Within ML-r2SCAN, Ti0.48W0.25Zr0.09Si0.18 metallic glass (remark: a learned potential made the glass) is found to have a formation energy of -0.14 eV/atom.
Within ML-r2SCAN, amorphous Si38Ti21N41 (remark: a learned potential made the glass) is found to have a formation energy of -1.07 eV/atom.
a-Ge0.07Te0.31Se0.62 was studied in ML-r2SCAN+rVV10 (remark: a learned potential made the glass), where its formation energy equals 0.05 eV/atom.
Co0.63Ta0.19Ni0.18 metallic glass was studied in ML-r2SCAN (remark: a learned potential made the glass), where its formation energy equals 0.03 eV/atom.
amorphous Ni62Ta17W21 was studied in ML-r2SCAN (remark: a learned potential made the glass), where its formation energy equals 0.03 eV/atom.
a-Ag0.05Ge0.1Sb0.3Te0.55 was studied in ML-r2SCAN+rVV10 (remark: a learned potential made the glass), where its formation energy equals 0.04 eV/atom.
a-Y0.81Si0.19O1.595 was studied in ML-r2SCAN+rVV10 (remark: a learned potential made the glass), where its formation energy equals -3.69 eV/atom.
Within ML-r2SCAN+rVV10, a-In0.48Te0.4Ga0.12O1.7 (remark: a learned potential made the glass) is found to have a formation energy of -1.60 eV/atom.
a-Nb0.57Hf0.38Zr0.05O2.285 was studied in ML-r2SCAN+rVV10 (remark: a learned potential made the glass), where its formation energy equals -3.19 eV/atom.
Within ML-r2SCAN+rVV10, a-Ag0.04Si0.41Se0.55 (remark: a learned potential made the glass) is found to have a formation energy of -0.23 eV/atom.
Within ML-r2SCAN+rVV10, amorphous Zr60Hf23Y17 oxide (remark: a learned potential made the glass) is found to have a formation energy of -3.73 eV/atom.
Within ML-r2SCAN+rVV10, a-N (3.254 g/cm3) (remark: a learned potential made the glass) is found to have a formation energy of 0.03 eV/atom.